ML-r2SCAN+rVV10 gives amorphous Si47P26Na24Al3 oxide (remark: a learned potential made the glass) a Young's modulus of elasticity of 47.7 GPa.
ML-DFT (r2SCAN) gives TaIr5Ga4 intermetallic (#123) a formation energy from the elements of -0.51 eV per atom.
ML-DFT (r2SCAN) gives the lithium indium selenide LiInSe2 (#122) an average linear thermal expansion coefficient at 300 K of 10.1 ppm/K.
ML-DFT (r2SCAN) gives the niobium uranium oxide Nb4UO13 (#6) a bulk modulus B of 122 GPa.
ML-HSE06 with spin-orbit coupling where it matters, over all directions predicts that the promethium chromium oxide PmCrO3 (#62) has an electron effective mass of 1.04 m_0.
ML-r2SCAN+rVV10 with HSE06 band edges predicts that V_As in Ba2SrGe6As6 (#2) (remark: further charges may be stable) has a charge-state transition level (0/+1) referenced to the VBM of 0.31 eV.
ML-hybrid DFT (HSE06) gives Ba2RaNbFe2O9 (#111) a predicted VBM–CBM gap of 0.00 eV.
ML-DFT (r2SCAN) gives a (22-1)-oriented surface of calcium zirconium tin oxide Ca12Zr3SnO10 (#10) a surface energy γ of 0.77 J/m2.